## Mo7N (I4/m), (316) surface
ML-r2SCAN results
electron work function: 4.19 eV

## Hf3NbAg3As3Se7(111) surface (P-43m, No. 215)
ML-r2SCAN+rVV10 results
electron work function: 4.90 eV

## InSi(021) surface (Cmcm, No. 63)
ML-r2SCAN+rVV10 results
electron work function: 4.26 eV

## V2Cr2CoRh(211) surface (I4/mmm, No. 139)
ML-r2SCAN results
electron work function: 4.09 eV

## Cs2Pd2Sb(10-14) surface (R-3m, No. 166)
ML-r2SCAN results
electron work function: 2.30 eV

## Y3InSe2 (Immm), (103) surface
ML-r2SCAN results
electron work function: 3.41 eV

## Zn3Te12As3Ru2Rh5(100) surface (Pnma, No. 62)
ML-r2SCAN+rVV10 results
electron work function: 4.86 eV

## Mo8O2N3(001) surface (C2/m, No. 12)
ML-r2SCAN results
electron work function: 4.97 eV